Approximate values from a learned model

Calculations on Se on I's site in AgUI6 [P-31m] with ML-hybrid DFT (HSE06) (remark: further charges may be stable) yield a charge-state transition level (-/0) referenced to the VBM of 0.8 eV.
With ML-DFT (r2SCAN), we obtain for a (20-21)-oriented surface of hexagonal LiTl [P6_3/mmc, #194] a vacuum work function of 3.5 eV.
With ML-DFT (r2SCAN), we obtain for NaZn4AsP2 [I4mm] (remark: without LO-TO splitting) a highest phonon wavenumber at q = 0 (without LO–TO splitting) of 313 cm-1.
With ML-r2SCAN with HSE06's shift, we obtain for melt-quenched amorphous ZrO2–SiO2–HfO2–Ta2O5 (44.6 mol% ZrO2, 32.1 mol% SiO2, 19.7 mol% HfO2, 3.6 mol% Ta2O5) (remark: a learned potential made the glass; this method failed a lab check) an estimated Eg (Tauc) of 5.3 eV.
With ML-r2SCAN+rVV10, we obtain for cubic ordered Cu4Se0.5S2.5 [F-43m, #216] a free-carrier plasma frequency of 2.5 eV.
Calculations on ZrSi2 on GaN(0001) with ML-r2SCAN with HSE06 band edges (remark: this method failed a lab check) yield an electron Schottky barrier of 0.5 eV.
Calculations on Pnma CaTiO3(100) on I-42d CuGaTe2(110) with ML-r2SCAN+rVV10 with HSE06 band edges yield a barrier height for holes going from the film to the substrate of -3.5 eV.
With an ML model of a dielectric-dependent hybrid+SOC, we obtain for a lead titanate/sodium niobate heterostructure grown on YScO3(001) (remark: this method failed a lab check) a barrier height for holes going from the first layer to the second layer of 1.1 eV.
Calculations on the (10-11) surface of La2GaAlO6 [R-3] (from the bulk band edges) with ML-r2SCAN+U yield an ionization potential (IP) of 5.6 eV.
Calculations on monoclinic Rb2SrZn2O4 [C2/m, #12] with ML-hybrid DFT (HSE06) yield an optical dielectric constant of 3.1.
With ML-r2SCAN with HSE06 band edges, we obtain for Ge(Si) in monoclinic SrSiO3 [C2/c, #15] (remark: further charges may be stable) a charge-state transition level (-/0) referenced to the VBM of 5.6 eV.
Calculations on V(Ca)^0 in tetragonal Ca3Au2Sn [P4/mmm, #123] (Ca-rich) with ML-DFT (r2SCAN) yield a defect formation enthalpy ΔHf of 2.1 eV.
Calculations on triclinic SrPr6O4(PO4)4 [P-1, #2] with ML-hybrid DFT (HSE06) yield a formation energy from the elements of -3.2 eV/atom.
Calculations on rhombohedral GaSiAsGe [R3m, #160] with ML-r2SCAN+rVV10 yield a formation energy from the elements of -0.2 eV/atom.
With ML-HSE06+SOC, we obtain for In0.6875Ga0.3125As0.5625Sb0.4375/Al0.375Ga0.625Sb on GaSb(001) (remark: this method failed a lab check) a barrier height for holes going from the first layer to the second layer of -0.1 eV.
Calculations on a (010)-oriented surface of monoclinic AgMnInTe3 [Cm, #8] with ML-DFT (r2SCAN) yield an ionization potential (IP) of 5.4 eV.
Calculations on PtBi on Si(001) with ML-r2SCAN with HSE06 band edges (remark: this method failed a lab check) yield an electron Schottky barrier of 0.7 eV.
With ML-r2SCAN with HSE06 band edges, we obtain for S on As's site in Ti2RhIrAs2 [Pm] (remark: further charges may be stable) a charge-state transition level (0/+) referenced to the VBM of 1.6 eV.
Calculations on a (110)-oriented surface of tetragonal Zr2CoH5 [P4/ncc, #130] with ML-DFT (r2SCAN) yield a vacuum work function of 3.5 eV.
With ML-DFT (r2SCAN), we obtain for monoclinic SrCuInP2 [C2/m, #12] a hole effective mass of 0.5 m_e.
Calculations on orthorhombic La12Co5Sn [Immm, #71] with ML-DFT (r2SCAN) yield a free-carrier plasma frequency of 1.8 eV.
With ML-PBE0, we obtain for monoclinic Ga8Si3SnO20 [P2/m, #10] an ε(0) of 9.
Calculations on trigonal Co2NiHfO6 [P-3, #147] with ML-r2SCAN+U yield an estimated band-gap energy of 2.4 eV.
With ML-DFT (r2SCAN), we obtain for NaScMo2O8 [C2/m] (remark: without LO-TO splitting) a highest phonon wavenumber at q = 0 (without LO–TO splitting) of 972 cm-1.